Estimated by a model fitted to DFT

monoclinic HfO2 in P21/c, nearest-neighbour pair of Ni on the Hf sublattice and one Be atom in place of a host Hf atom / surrogate HSE06 / reaction energy gain for Be_Hf(-2) + Ni_Hf(0) → Be_Hf–Ni_Hf(-2): 0.8 eV
alpha-Al2O3 in R-3c, complex of fluorine at an oxygen site and a lithium atom occupying an aluminum site / surrogate HSE06 / reaction energy gain for F_O(+1) + Li_Al(-1) → F_O–Li_Al(0): 1.18 eV
3C-SiC, As_Si-Mg_C complex / ML-estimated HSE06 / binding energy at E_F = the conduction band's bottom: 1.8 eV
cubic diamond (C), Cd on the C sublattice with interstitial N as its nearest neighbour / ML-HSE06 / complex binding energy, Cd_C(+1) + N_i(+1) → Cd_C–N_i(+2): 2.64 eV
diamond cubic elemental silicon in Fd-3m, no. 227, Cl in an interstitial position paired with vanadium in an interstitial position / surrogate HSE06 (remark: shallow levels aren't counted) / charge-state transition level (2+/+) under the CBM: 0.71 eV
monoclinic ZrO2, C_O-Re_Zr complex / ML-estimated HSE06 (remark: shallow levels aren't counted) / +1/0 level relative to the VBM: 2.88 eV
cadmium(II) telluride in F-43m, cubic, vanadium diffusing interstitially, zinc-blende, charge state +1 / ML-predicted r²SCAN / migration barrier: 0.71 eV
alpha-GaN, interstitial Ni beside a Ga vacancy / estimated HSE06 / neutral complex dissociation energy: 3.96 eV
α-quartz SiO2, single Na interstitial adjacent to substitutional F on the O site / estimated HSE06 (remark: shallow levels aren't counted) / ε(0/-2) referenced to the valence band edge: 7.59 eV
HfZrO4 in Pc, Lu atom occupying a Hf site next to Mn replacing a Hf atom, an ordered alloy / estimated HSE06 (remark: shallow levels aren't counted) / energy of the -1/-2 transition above the valence band top: 2.09 eV
wurtzite ZnO, Ga on O's site next to Sn on Zn's site / surrogate HSE06 / binding energy associated with Ga_O(-1) + Sn_Zn(+2) → Ga_O–Sn_Zn(+1): 1.88 eV
BN in F-43m, vacancy-mediated Se diffusion, zinc-blende, on N's site, paired with a vacancy of N, charge +2 / surrogate r2SCAN / activation energy for migration: 7.18 eV
bixbyite In2O3, complex of one H atom in an interstitial position and the C_In substitutional defect at nearest-neighbour separation / estimated HSE06 (remark: shallow levels aren't counted) / +1/0 thermodynamic level (from VBM): 2.53 eV
zinc-blende AlAs, substitutional Br on the As site next to the N interstitial / ML-predicted HSE06 (remark: shallow levels aren't counted) / +1/-1 thermodynamic level (from VBM): 1.89 eV